## CrB₂ contact to GaP (110)
ML-r2SCAN with HSE06 band edges results
remark: this method failed a lab check
electron barrier: 1.1 eV

## rhombohedral InMoP₃O₁₂ [R-3], (11-23) surface, from the bulk band edges
ML-HSE results
ionization energy: 9.4 eV

## orthorhombic ordered CdTe₀.₂₅S₀.₇₅ [Pmm2], S-on-Cd antisite defect
ML-HSE results
remark: further charges may be stable
transition level above valence band (+1/0): 0.2 eV

## monoclinic NiCO₃·3H₂O [P2₁/c]
ML-r2SCAN+rVV10 results
hole mass: 11 m_e

## ScAg₄ contact to CdZnTe₂ (001)
ML-r²SCAN results
interface energy: 0.1 J/m²

## orthorhombic Pt₅YSi₂ [Immm]
ML-r2SCAN+D4 results
predicted band gap: 0.0 eV

## monoclinic InCs₃As₂ [Cc]
ML-r2SCAN+rVV10 results
remark: without LO-TO splitting
highest zone-center phonon: 197 cm⁻¹

## orthorhombic Ba₇Sr₉Mg₉Ge₂Au₇ [Cmmm]
ML-r²SCAN results
shear modulus: 13 GPa

## cubic Nb₃As [Pm-3n]
ML-r2SCAN, from the Fermi surface results
mean plasma frequency: 2.7 eV

## R-3m Ba2NF(0001) on Pnma MoO3(100)
ML-r2SCAN+rVV10 results
remark: this method failed a lab check
work of separation: 1.2 J/m²

## glassy Te₀.₅₉Nb₀.₄₁O₂.₂₀₅
ML-r2SCAN+rVV10 results
remark: a learned potential made the glass
Young's modulus: 56 GPa

## triclinic C₃₀H₂₈Nb₂O₄ [P-1]
ML-r2SCAN+rVV10 results
electron effective mass: 9 electron masses